Surrogate-model predictions

Rb2Te(111) (Fm-3m) on MgCl2(0001) (P-3m1) by surrogate r²SCAN+rVV10 → work of separation 0.17 J/m²
CaTiO3(100) (Pnma) on Na3OCl(110) (Pm-3m) by surrogate r²SCAN+rVV10 → work of separation 0.62 J/m²
SnO2(100) (P4_2/mnm) on AgScSe2(10-12) (P-3m1) by surrogate r²SCAN+rVV10 → work of separation 1 J/m²
LiRhO2(10-14) (R-3m) on SrN6(001) (Fddd) by surrogate r²SCAN+rVV10 → work of separation 1.04 J/m²
HoTl(100) (Pm-3m) on TiO2(112) (I4_1/amd) by surrogate r²SCAN+rVV10 (remark: this method failed a lab check: work of separation) → work of separation 2.83 J/m²
Er(0001) (P6_3/mmc) on BeF2(10-11) (P3_121) by surrogate r²SCAN+rVV10 (remark: this method failed a lab check: work of separation) → work of separation 1.3 J/m²
Fm-3m YH2(110) on P6/mmm NbB2(0001) by surrogate r²SCAN+rVV10 → work of separation 2.44 J/m²
TlCl(110) (Pm-3m) on Cu3TaS4(110) (P-43m) by surrogate r²SCAN+rVV10 → work of separation 0.67 J/m²
YP(100) (Fm-3m) on InGaP2(001) (P-4m2) [zincblende (100)] by surrogate r²SCAN+rVV10 (remark: this method failed a lab check: work of separation) → work of separation 1.25 J/m²
I4/mcm TiSb2(112) on Fm-3m Pd(100) by surrogate r²SCAN+rVV10 → work of separation 3.4 J/m²
Fm-3m PbSe(110) on Pnma GeSe(001) by surrogate r²SCAN+rVV10 → work of separation 0.44 J/m²
YSi2(101) (I4_1/amd) on Pd3Sn(110) (Pm-3m) by surrogate r²SCAN+rVV10 → work of separation 3.23 J/m²
NbB(001) (Cmcm) on Ni3Sn4(20-1) (C2/m) by surrogate r²SCAN+rVV10 → work of separation 3.19 J/m²
P-31m SrSb2O6(10-12) on F-43m BN(100) by surrogate r²SCAN+rVV10 → work of separation 3.02 J/m²
W5Si3(110) (I4/mcm) on Ho(0001) (P6_3/mmc) by surrogate r²SCAN+rVV10 → work of separation 3.75 J/m²
ZnSnAs2(110) (I-42d) on CaIn2P2(0001) (P6_3/mmc) by surrogate r²SCAN+rVV10 → work of separation 1.43 J/m²
V2AlC(0001) (P6_3/mmc) on GaSb(110) (F-43m) by surrogate r²SCAN+rVV10 (remark: this method failed a lab check: work of separation) → work of separation 2.78 J/m²
Ni2Si(001) (Pnma) on AuSn(0001) (P6_3/mmc) by surrogate r²SCAN+rVV10 → work of separation 2.8 J/m²
Sr2Ru3O10(10-1) (C2/m) on CaS(100) (Fm-3m) by surrogate r²SCAN+rVV10 (remark: this method failed a lab check: work of separation) → work of separation 1.11 J/m²
Ru5Si3(010) (Pbam) on Ti6Ge5(010) (Ibam) by surrogate r²SCAN+rVV10 → work of separation 4.3 J/m²
Pm-3m SrTl(111) on R-3c AlF3(10-11) by surrogate r²SCAN+rVV10 (remark: this method failed a lab check: work of separation) → work of separation 0.9 J/m²
HgPo(100) (Fm-3m) on YPt2(100) (Fd-3m) by surrogate r²SCAN+rVV10 → work of separation 2.17 J/m²
SiTe2(01-11) (P-3m1) on SrS(100) (Fm-3m) by surrogate r²SCAN+rVV10 (remark: this method failed a lab check: work of separation) → work of separation 0.3 J/m²
Au2O3(100) (Fdd2) on MoS2(0001) (P6_3/mmc) by surrogate r²SCAN+rVV10 → work of separation 0.46 J/m²
I4/mmm TiH2(101) on P-3m1 Ba3MgNb2O9(01-11) by surrogate r²SCAN+rVV10 (remark: this method failed a lab check: work of separation) → work of separation 1.17 J/m²
ThIr5(0001) (P6/mmm) on Zn(10-10) (P6_3/mmc) by surrogate r²SCAN+rVV10 → work of separation 4.27 J/m²
CaPtF6(01-12) (R-3) on Ba3As2O8(0001) (R-3m) by surrogate r²SCAN+rVV10 → work of separation 0.35 J/m²
Sb(0001) on GeO2(101) (rutile structure) by surrogate r²SCAN+rVV10 (remark: this method failed a lab check: a work of adhesion's change between two substrates) → work of separation 0.38 J/m²
Im-3m Mo(110) on Fm-3m NbC(100) by surrogate r²SCAN+rVV10 → work of separation 3.81 J/m²
NiTe2(0001) (P-3m1) on Nb(100) (Im-3m) by surrogate r²SCAN+rVV10 → work of separation 2.83 J/m²
Pm-3m Sr3BiN(110) on Pm-3m BaZrO3(100) by surrogate r²SCAN+rVV10 → work of separation 1.61 J/m²
Fe(111) (Im-3m) on PtTe(0001) (R-3m) by surrogate r²SCAN+rVV10 → work of separation 2.56 J/m²